Properties predicted by machine learning for materials that may not exist (not first-principles results)

Calculations on Ba$_{3}$Mg$_{2}$Ga$_{2}$SN$_{6}$ (No. 164) (300 K) with ML-r2SCAN yield a lattice thermal diffusivity of 1.90 mm²/s.

Calculations on SnInGaSe4 (I-4) with ML-r²SCAN+rVV10 yield a distance to the next valence band of 1.030 eV.